Approximate values: calculated results with some random noise added.

The approximate r2SCAN+rVV10 with HSE06 band edges functional places the valence offset (film less substrate) for P4mm barium titanate (100)/F-43m zinc sulfide (110) at 0.21 eV.
Within the approximate r2SCAN+rVV10 with HSE06 band edges approximation, the valence offset (film less substrate) for I-42m Cu2ZnSiTe4(001) on P-4m2 AlGaAs2(100) [zincblende (110)] takes the value about 0.64 eV.
The valence offset (film less substrate) that approximate r2SCAN+rVV10 with HSE06 band edges assigns to P21/c zirconia(110)/I41/amd NbBO4(110) is 1.6 eV.
The value we adopt for the approximate r2SCAN+rVV10 with HSE06 band edges valence offset (film less substrate) of R-3m Ba3Nb2O8(0001)/P63mc aluminum nitride (10-10) is about -3.42 eV.
Approximate r2SCAN+rVV10 with HSE06 band edges valence offset (film less substrate) for Immm Rb2PtS2(011)/P-1 Nb2Se9(010): 0.4 eV.
When I-42m Zr3GeO8(001)/P-3m1 lanthanum oxysulfide (0001) is treated with approximate r2SCAN+rVV10 with HSE06 band edges, the valence offset (film less substrate) is about -1.2 eV.
The approximate r2SCAN+rVV10 with HSE06 band edges functional places the valence offset (film less substrate) for P63mc zinc oxide (10-10)/R-3c alumina(01-12) at about 1.4 eV.
In the case of Cmc21 strontium bismuth tantalate (100)/P63/mmc copper aluminum oxide (10-10), the valence offset (film less substrate) from approximate r2SCAN+rVV10 with HSE06 band edges is -2.25 eV.
For the valence offset (film less substrate) for P43212 yttrium pyrogermanate (001)/P-4m2 HgCdTe2(001) [zincblende (100)], the approximate r2SCAN+rVV10 with HSE06 band edges value is about -2.7 eV.
This section concerns P21/m hafnium triselenide (101)/F-43m aluminum arsenide (100), whose valence offset (film less substrate) in approximate r2SCAN+rVV10 with HSE06 band edges is 0.9 eV.
Approximate r2SCAN+rVV10 with HSE06 band edges valence offset (film less substrate) for C2/c BiVO4(11-1) on Pnma YCuS2(100): -2.41 eV.
The valence offset (film less substrate) obtained with approximate r2SCAN+rVV10 with HSE06 band edges for F-43m CdTe(100) on Pm-3m Mg3NF3(100) is about 2.1 eV.
For Fm-3m rubidium hydride (100)/Pnma germanium monosulfide (100), approximate r2SCAN+rVV10 with HSE06 band edges gives the valence offset (film less substrate) as about -0.32 eV.
